Estimates for ideal, clean interfaces

| Compound | Functional | Remark | Work of separation [J/m²] |
|---|---|---|---|
| film of Pm-3m TbMg(110) on I-42m NiSi3P4(101) | ML-estimated r2SCAN+rVV10 | this method failed a lab check: work of separation | 2.6 |
| film of I4/mmm WSi2(001) on R-3m Ti8C5(0001) | ML-estimated r2SCAN+rVV10 | - | 4.83 |